Surrogate-model predictions

| Formula | Space group | System | Functional | Result |
|---|---|---|---|---|
| 3C-SiC | F-43m | Ga on C's site next to Zn on C's site | ML-HSE06 | pairing energy ($\mathrm{Ga_{C}}^{•}$ + $\mathrm{Zn_{C}}^{•}$ ⇌ ($\mathrm{Ga_{C}}$–$\mathrm{Zn_{C}}$)$^{••}$, positive if bound) 0.89 eV |
| alpha-Al$_{2}$O$_{3}$ | R$\bar{3}$c | complex of Ta at the Al position and interstitial F | ML-HSE06 | pairing energy (neutral pair from neutral constituents, positive if bound) 5.1 eV |